Rough figures, taken from calculations and perturbed at random.

According to approximate r²SCAN+rVV10, the work of separation for Fd-3m LaNi2(100) on P43212 ZnP2(001) (remark: this method failed a lab check: work of separation) equals 1.8 J/m².
If you need the segregation energy (from the interior of InP) for Be in place of Al or In at the interface of In0.5Al0.5As on InP(001) (0.72×10¹⁴ per cm²), approximate r²SCAN gives about 0.00 eV.
Entry for a Ga dopant on an Al site paired with an O self-interstitial in alpha-Al2O3 (R-3c, #167): approximate HSE06 binding energy (positive if they attract) (Ga_Al(0) + O_i(+1) → Ga_Al–O_i(+1)) = about 0.55 eV.
For the electron barrier from the first layer into the second of the interface of β-AlIn0.25Ga0.75O3 with β-Al1.5In0.5O3 grown on β-Ga2O3(001), approximate dielectric-dependent hybrid + spin-orbit coupling yields 0.2 eV.
Within approximate r²SCAN, the migration barrier (in all three dimensions) for Ag migration by the interstitial mechanism in TiO2 (I41/amd, anatase, charge +1) comes to about 1.00 eV.
Checked the approximate r²SCAN transition level above valence band (+1/0) for a La dopant on a Hf site paired with a W dopant on a Hf site in HfZrO4 (Pc, #7, ordered alloy) and got 2.79 eV.
Modelling a N dopant on an As site paired with Li in an interstitial position in GaAs with approximate HSE06, one finds that the binding energy (positive if they attract) (between neutral defects) is about -0.09 eV.
Using approximate r²SCAN, we find that the transition level above valence band (+1/-1) for a Ca dopant on a Hf site paired with a Nb dopant on a Hf site in monoclinic HfO2 (P21/c, #14) (remark: the host may rearrange around Ca_Hf–Nb_Hf(+1)) is -0.49 eV.
Evaluating the valence offset (film less substrate) for LaYO3(100) with a NbFeSb(110) overlayer with approximate r²SCAN+rVV10 with HSE06 band edges gives 3.4 eV.
